These calculated values have been blurred a little, so none is exact

zircon-type ZrSiO₄, diffusion of the F_O-V_O complex, q=+3 / approximate r2SCAN (remark: The r2SCAN search in 324 sites also met a path whose top is at only about 2.3 eV) / 3D migration barrier 3.34 eV
zincblende BN, migration of the H interstitial, q=+1 / approximate r2SCAN / 3D migration barrier 0.18 eV
zincblende ZnTe, diffusion of the Cd_Zn-V_Zn complex, q=-2 / approximate HSE06 / 3D migration barrier 1.27 eV
bulk 2H-MoS₂, migration of the H interstitial, q=-1 / approximate HSE06 / energy barrier for migration within the (0 0 1) plane 0.67 eV
zincblende GaAs, migration of the C interstitial, q=0, unpaired electrons: 2 / approximate r2SCAN (remark: The search reached its limit of time before it had tried every likely hop, so a lower path is likelier than usual; If the spin changes on the way, to 0 unpaired electrons, the barrier in r2SCAN could be as low as 0.86 eV; If the spin changes on the way, to 0 unpaired electrons, the barrier in HSE06 could be as low as 0.87 eV) / 3D migration barrier 0.86 eV
Si (Fd-3m), Mn migration by the interstitial mechanism, diamond-cubic, charge 0, unpaired electrons: 3 / approximate r2SCAN (remark: The lowest form's or the saddle's largest moves, in the smaller cell and then in HSE06, add up to over 0.8 Å, so HSE06's value is less sure) / 3D migration barrier 0.81 eV
fcc Rh, diffusion of the Ti_Rh-V_Rh complex / approximate r2SCAN / 3D migration barrier 2.02 eV
corundum Al₂O₃, diffusion of the Fe_Al-V_Al complex, q=-3, unpaired electrons: 5 / approximate r2SCAN (remark: 1 of the search's elastic bands or relaxations gave no result, which could hide a lower path) / 3D migration barrier 2.14 eV
Cu (Fm-3m), vanadium migration by the vacancy mechanism, fcc, on Cu's site, paired with a vacancy of Cu / approximate r2SCAN / 3D migration barrier 0.56 eV
α-quartz GeO₂, migration of the Ru interstitial, q=+2, unpaired electrons: 2 / approximate r2SCAN (remark: If the spin changes on the way, to 4 unpaired electrons, the barrier in r2SCAN could be as low as 0.44 eV; If the spin changes on the way, to 4 unpaired electrons, the barrier in HSE06 could be as low as 0.42 eV) / ΔEm ([0 0 1] direction) 0.7 eV
Y2O3 (Ia-3), W migration by the interstitial mechanism, bixbyite, charge +2, unpaired electrons: 2 / approximate HSE06 / 3D migration barrier 2.5 eV
zincblende BAs, migration of the Ti interstitial, q=0, unpaired electrons: 2 / approximate r2SCAN / 3D migration barrier 2.77 eV